Machine-learning estimates, not calculations

Calculations on the Li–Si complex (Li_{i}–Si_{Ge}) in rutile GeO2 with ML-DFT-HSE06 yield a pair binding energy (Si_{Ge}[0] + Li_{i}[+] ⇌ (Si_{Ge}–Li_{i})[+], positive means attraction) of 0.08 eV. With estimated DFT-HSE06, we obtain for the Sc–La complex (Sc_{Al}–La_{Al}) in theta-Al2O3 (C2/m) a pair binding energy (La_{Al}[0] + Sc_{Al}[0] ⇌ (La_{Al}–Sc_{Al})[0], positive means attraction) of 0.09 eV. Calculations on the Ni–B complex (Ni_{Ga}–B_{Ga}) in monoclinic Ga2O3 with surrogate DFT-HSE06 yield a pair binding energy (B_{Ga}[0] + Ni_{Ga}[+] ⇌ (B_{Ga}–Ni_{Ga})[+], positive means attraction) of 0.28 eV. Calculations on the Cr–Mg complex (Cr_{i}–Mg_{Zr}) in monoclinic ZrO2 (P21/c) with ML-predicted DFT-HSE06 yield a pair binding energy (Mg_{Zr}[2−] + Cr_{i}[2+] ⇌ (Mg_{Zr}–Cr_{i})[0], positive means attraction) of 1.69 eV. Calculations on B on Ga's site next to interstitial Be in zinc-blende GaAs (F-43m) with surrogate DFT-HSE06 yield a pair binding energy (B_{Ga}[0] + Be_{i}[0] ⇌ (B_{Ga}–Be_{i})[0], positive means attraction) of 0.67 eV. With surrogate DFT-HSE06, we obtain for the W–As complex (W_{Hf}–As_{O}) in baddeleyite-type HfO2 a pair binding energy (neutral defects, positive means attraction) of 2.29 eV. With ML-estimated DFT-HSE06, we obtain for the Zn–C complex (Zn_{Hf}–C_{Si}) in hafnon (HfSiO4) a pair binding energy (p-type limit, E_F = E_v, positive means attraction) of 0.5 eV. Calculations on the S–Al complex (S_{O}–Al_{Zr}) in ZrSiO4 (I41/amd) with estimated DFT-HSE06 yield a pair binding energy (Al_{Zr}[+] + S_{O}[4+] ⇌ (Al_{Zr}–S_{O})[5+], positive means attraction) of 2.85 eV. Calculations on a complex of an interstitial vanadium atom and a Ga-for-Zn substitution in B4 ZnO with ML-predicted DFT-HSE06 yield a pair binding energy (Ga_{Zn}[+] + vanadium_{i}[+] ⇌ (Ga_{Zn}–vanadium_{i})[2+], positive means attraction) of -0.59 eV. With estimated DFT-HSE06, we obtain for a vacancy of Mg next to a vacancy of O in MgO (Fm-3m) a pair binding energy (V_{Mg}[2−] + V_{O}[2+] ⇌ (V_{Mg}–V_{O})[0], positive means attraction) of 2.51 eV. With surrogate DFT-HSE06, we obtain for the F–Pd complex (F_{i}–Pd_{Ge}) in diamond-cubic Ge a pair binding energy (Pd_{Ge}[0] + F_{i}[+] ⇌ (Pd_{Ge}–F_{i})[+], positive means attraction) of 0.55 eV. With estimated DFT-HSE06, we obtain for the Na–C complex (Na_{Si}–C_{N}) in sinoite (Si2N2O) a pair binding energy (C_{N}[+] + Na_{Si}[+] ⇌ (C_{N}–Na_{Si})[2+], positive means attraction) of 2.63 eV. Calculations on the Sr–Nb complex (Sr_{Si}–Nb_{Si}) in beta-Si3N4 with ML-DFT-HSE06 yield a pair binding energy (neutral defects, positive means attraction) of 2.86 eV. With ML-predicted DFT-HSE06, we obtain for the Re–F complex (Re_{Si}–F_{O}) in quartz (SiO2) (P3221) a pair binding energy (F_{O}[+] + Re_{Si}[0] ⇌ (F_{O}–Re_{Si})[+], positive means attraction) of 1.08 eV. Calculations on the Zn–In complex (Zn_{Mo}–In_{Mo}) in 2H-MoS2 (P63/mmc) with ML-predicted DFT-HSE06 yield a pair binding energy (In_{Mo}[−] + Zn_{Mo}[0] ⇌ (In_{Mo}–Zn_{Mo})[−], positive means attraction) of 0.46 eV. With estimated DFT-HSE06, we obtain for the Ge–Fe complex (Ge_{Hf}–Fe_{Hf}) in ordered Hf0.5Zr0.5O2 (Pc) (ordered alloy) a pair binding energy (neutral defects, positive means attraction) of 0.21 eV. Calculations on the Na–B complex (Na_{i}–B_{Ge}) in zinc-blende Si0.5Ge0.5 (ordered alloy) with ML-estimated DFT-HSE06 yield a pair binding energy (B_{Ge}[−] + Na_{i}[+] ⇌ (B_{Ge}–Na_{i})[0], positive means attraction) of 0.29 eV. With surrogate DFT-HSE06, we obtain for Pd on Si's site next to interstitial Mn in diamond cubic Si (Fd-3m) a pair binding energy (n-type limit, E_F = E_c, positive means attraction) of 1.43 eV. Calculations on Hf on Ga's site next to P on Ga's site in wurtzite GaN (P63mc) with ML-predicted DFT-HSE06 yield a pair binding energy (neutral defects, positive means attraction) of 0.61 eV. With ML-DFT-HSE06, we obtain for the Ni–Si complex (Ni_{i}–Si_{Y}) in cubic Y2O3 (Ia-3) a pair binding energy (Si_{Y}[2+] + Ni_{i}[2+] ⇌ (Si_{Y}–Ni_{i})[4+], positive means attraction) of 0.34 eV. With surrogate DFT-HSE06, we obtain for a complex of a vanadium-for-C substitution and a Ni-for-C substitution in 4H-SiC a pair binding energy (Ni_{C}[0] + vanadium_{C}[+] ⇌ (Ni_{C}–vanadium_{C})[+], positive means attraction) of 0.82 eV. Calculations on the Si–Li complex (Si_{In}–Li_{Ga}) in indium gallium zinc oxide InGaZnO4 (P2/m) (ordered alloy) with surrogate DFT-HSE06 yield a pair binding energy (Li_{Ga}[0] + Si_{In}[+] ⇌ (Li_{Ga}–Si_{In})[+], positive means attraction) of 0.56 eV. Calculations on the Sb–Be complex (Sb_{B}–Be_{B}) in zinc-blende BN with ML-predicted DFT-HSE06 yield a pair binding energy (Be_{B}[−] + Sb_{B}[+] ⇌ (Be_{B}–Sb_{B})[0], positive means attraction) of 0.86 eV. Calculations on the Li–Fe complex (Li_{i}–Fe_{i}) in hexagonal La2O3 with ML-DFT-HSE06 yield a pair binding energy (Fe_{i}[4+] + Li_{i}[+] ⇌ (Fe_{i}–Li_{i})[5+], positive means attraction) of -0.29 eV. Calculations on the Mn–Ta complex (Mn_{i}–Ta_{Al}) in wurtzite AlN with estimated DFT-HSE06 yield a pair binding energy (Ta_{Al}[0] + Mn_{i}[0] ⇌ (Ta_{Al}–Mn_{i})[0], positive means attraction) of 1.17 eV. With surrogate DFT-HSE06, we obtain for La on Cd's site next to interstitial Fe in zinc-blende CdTe (F-43m) a pair binding energy (p-type limit, E_F = E_v, positive means attraction) of -0.44 eV. Calculations on the In–Hf complex (In_{Zn}–Hf_{Zn}) in zinc-blende ZnSe (F-43m) with ML-DFT-HSE06 yield a pair binding energy (Hf_{Zn}[2+] + In_{Zn}[+] ⇌ (Hf_{Zn}–In_{Zn})[3+], positive means attraction) of -0.61 eV. Calculations on C on P's site next to Zn on Ga's site in zinc-blende GaP (F-43m) with surrogate DFT-HSE06 yield a pair binding energy (C_{P}[−] + Zn_{Ga}[−] + 2 h⁺ ⇌ (C_{P}–Zn_{Ga})[0], positive means attraction) of -0.17 eV. Calculations on the Sn–Hf complex (Sn_{In}–Hf_{In}) in bixbyite In2O3 (Ia-3) with surrogate DFT-HSE06 yield a pair binding energy (E_F = E_v + E_g/2, positive means attraction) of -0.34 eV. Calculations on the C–Al complex (C_{As}–Al_{Ga}) in CuAu-I ordered In0.5Ga0.5As (P-4m2) (ordered alloy) with ML-predicted DFT-HSE06 yield a pair binding energy (neutral defects, positive means attraction) of 0.08 eV. With surrogate DFT-HSE06, we obtain for the Te–C complex (Te_{O}–C_{O}) in rutile TiO2 (P42/mnm) a pair binding energy (C_{O}[6+] + Te_{O}[2+] ⇌ (C_{O}–Te_{O})[8+], positive means attraction) of 0.06 eV. With ML-predicted DFT-HSE06, we obtain for the Ga–Al complex (Ga_{Ti}–Al_{Sr}) in tetragonal TiSrO3 a pair binding energy (Al_{Sr}[+] + Ga_{Ti}[−] ⇌ (Al_{Sr}–Ga_{Ti})[0], positive means attraction) of 0.06 eV.